Estimates for ideal, clean interfaces

Fm-3m HfC(100) on Cmce Bi2TeO6(010)
functional: ML-r²SCAN+rVV10
remark: this method failed a lab check: work of separation
ideal work of separation: 2.41 J m⁻²

film of SnO(001) (P4/nmm) on Sr4As2O(001) (I4/mmm)
functional: ML-r²SCAN+rVV10
ideal work of separation: 0.35 J m⁻²